Surrogate-model predictions

compound; symmetry; functional; imaginary permittivity ε″ at 633 nm
Y-Pt-Zn-Al compound Y2Pt4ZnAl3; P-4m2, #115; ML-r2SCAN; 13
Sr3Zn4Ni12N; P2/m; ML-r2SCAN; 17
Sr-Ti-Ir compound Sr2TiIr3; P63/mmc, #194; ML-r2SCAN; 23
Ba2Y4Al9Ni2Ir4; P4/mmm, #123; ML-r2SCAN; 17
La-Mg-In compound LaMgIn2; Cmcm, #63; ML-r2SCAN; 25
Sc-Cd-Pd-Au compound Sc9Cd6Pd15Au40; Immm, #71; ML-r2SCAN; 18
scandium iridium silicide ScIrSi; Pnma, #62; ML-r2SCAN; 16
Y-Ag-Ga compound YAgGa2; Pnma, #62; ML-r2SCAN; 34
gallium germanide Ga3Ge2; P21/m, #11; ML-r2SCAN; 32
La6MnCu2Pd3Au3; P4/mmm, #123; ML-r2SCAN; 14
hafnium molybdenum hydride Hf2MoH6; P6/mmm, #191; ML-r2SCAN; 15
La2InAu2; C2/m; ML-r2SCAN; 16
Mo-Ir-Ti compound Mo4Ir5Ti; Pmmm, #47; ML-r2SCAN; 37
calcium yttrium selenide CaY6Se8; Fm-3m, #225; ML-r²SCAN+rVV10; 2
La6Ga22Cu2RhAu9; F-43m, #216; ML-r2SCAN; 26
La-Ir-Al compound La2Ir3Al5; Ibam, #72; ML-r2SCAN; 15
Pd-Au-Mo compound PdAu2Mo2; Cmc21, #36; ML-r2SCAN; 29
BaAs3Se6; P63/mcm, #193; ML-r²SCAN+rVV10; 8
Ti3Mn3Cr2Co8; P3m1; ML-r2SCAN; 29
praseodymium titanium germanide PrTiGe; P4/nmm, #129; ML-r2SCAN; 17
Ir-Rh-Pt compound Ir4RhPt; P4/mmm, #123; ML-r2SCAN; 34
Au-Fe-Al compound AuFe14Al; Amm2, #38; ML-r2SCAN; 19
thulium manganese silicide TmMn10Si2; P4/nmm, #129; ML-r2SCAN; 21
Sr2CdCo2As6Rh; P1, #1; ML-r2SCAN; 16